Properties predicted by machine learning for materials that may not exist (not calculations):

Task: estimate the ML-r2SCAN+rVV10 result for LiNbO2 (0001) [P6_3/mmc]/NbGa3 (112) [I4/mmm] (remark: this method failed a lab check).
Answer: work of separation (WoS) 0.88 J m⁻²

Task: estimate the ML-r2SCAN+rVV10 result for amorphous Ge22Si16In44Se18 (remark: a learned potential made the glass).
Answer: ΔE_form -0.13 eV per atom

Task: estimate the ML-r2SCAN+rVV10 result for ZnTe (110) [F-43m]/CdP2 (100) [Pna2_1], fit 2 (remark: this method failed a lab check).
Answer: work of separation (WoS) 0.48 J m⁻²

Q: What does ML-hybrid DFT (HSE06) give for the (010) surface of monoclinic PrP5 (praseodymium phosphide) [P2_1/m, monoclinic] (from the bulk band edges) (remark: 4f levels left out)?
A: The E_vac − E_VBM is 4.77 eV.

Q: What does ML-HSE06 with spin-orbit coupling where it matters, over all directions give for tetragonal AgAl3Sb2Te2 [P-4m2, tetragonal] (carriers: electrons)?
A: The electron effective mass is 0.264 m₀.

Q: What does ML-r2SCAN+rVV10 give for melt-quenched amorphous Hf15.9Zr11.4Al4.5B2.8O65.5 (remark: a learned potential made the glass)?
A: The Young modulus is 141 GPa.

Q: What does ML-r2SCAN with HSE06's shift give for amorphous Ta44Mg36W20 oxide (remark: a learned potential made the glass; this method failed a lab check)?
A: The estimated Tauc gap is 4.45 eV.

Q: What does ML-r2SCAN+rVV10 give for NiSi2Sb [R-3m]?
A: The bulk modulus B is 90 GPa.

Q: What does ML-r2SCAN+rVV10 give for monoclinic C14H13P3O3S [P2_1, monoclinic]?
A: The hole effective mass is 8.9 m₀.

Q: What does ML-r2SCAN+rVV10 with HSE06 band edges give for SnS2 (0001) [P-3m1] with a LaFeO3 (110) [Pnma] overlayer?
A: The E_v(LaFeO3) - E_v(SnS2) is 0.94 eV.

Q: What does ML-DD-RSH-CAM give for an As antisite on the In site (As_{In}) in cubic ordered Al0.375In0.25Ga0.375As [P-43m, cubic] (remark: further charges may be stable)?
A: The (0/-) charge transition level above the VBM is 1.84 eV.

Task: estimate the ML-r2SCAN+U result for hexagonal ordered Ba0.5Ca0.5CoO3 [P-6m2, hexagonal].
Answer: electron effective mass 9.8 m₀